ML estimates for possibly hypothetical materials.

With an ML model of a dielectric-dependent hybrid + SOC, we obtain for Ca0.5Pb0.5ZrO3/K0.5Ag0.5TaO3, strained to KTaO3 (001) (remark: this method failed a lab check) a hole barrier from the first layer into the second of 0.88 eV. Calculations on the SiGe3–amorphous Ba0.8Zr0.2O1.2 interface with ML-r2SCAN with hybrid band edges (remark: a learned potential made the glass; this method failed a lab check) yield an electron barrier of 1.68 eV. With ML-r2SCAN+rVV10 with HSE06 band edges, we obtain for an orthorhombic Hf3AlN (001)/PbFCl-type LaSF (001) Schottky contact (remark: this method failed a lab check) an electron barrier of -0.31 eV. With ML-r2SCAN, we obtain for the (110) surface of Pd3Pt3As2 in Cmcm an adsorption energy of S by r2SCAN of -1.20 eV. Calculations on In2ZnAgNi4 in P4/mmm with ML-r2SCAN yield an estimated band gap of 0.00 eV. With ML-r2SCAN, we obtain for ZrIBr in Pnnm a hole mass of 0.76 m_e. With ML-DD-RSH-CAM, we obtain for the C_Bi defect in Ba2MgBiSb in Cmc21 (remark: further charges may be stable) a transition level above valence band (+1/0) of 0.18 eV. With ML-r2SCAN, we obtain for Ce2CS in R-3m a bulk modulus of 83 GPa. With ML-r2SCAN+rVV10, we obtain for HgAsS2 in C2/c a mean electron effective mass of 0.51 m_e. With ML-r2SCAN with HSE06 band edges, we obtain for V3B2 on H-terminated diamond(110) (remark: this method failed a lab check) an electron barrier of 4.81 eV. With ML-r2SCAN with HSE06 band edges, we obtain for Ge (110) contacted by VPd2 (remark: this method failed a lab check) an electron barrier of 0.63 eV. With ML-PBEsol, we obtain for BaTi34Ga8Mo8Ir in Cmmm a phonon-limited resistivity at 300 K of 152 μΩ cm. With ML-HSE06, we obtain for Ca2TiS4 in Ama2 an estimated band gap of 3.12 eV. Calculations on In2TeS in P-6m2 with ML-r2SCAN and r2SCAN+rVV10 yield an electronic permittivity of 8.02. With ML-r2SCAN, we obtain for SrMg3Au2 in P6/mmm a bulk modulus of 54 GPa. Calculations on the (101) surface of ZrVNi5As4 in P42/mnm with ML-r2SCAN yield a surface energy of 1.22 J/m2.